{"compound": "cubic cobalt disilicide (111) covered by cubic osmium monosilicide (110)", "method": "ML-r2SCAN+rVV10", "remark": "this method failed a lab check", "ideal work of separation [J/m²]": 3.40}
{"compound": "cubic lead telluride (100) contacted by cubic gold (100)", "method": "ML-r2SCAN+rVV10 with HSE06 band edges", "remark": "this method failed a lab check", "electron barrier height [eV]": -0.17}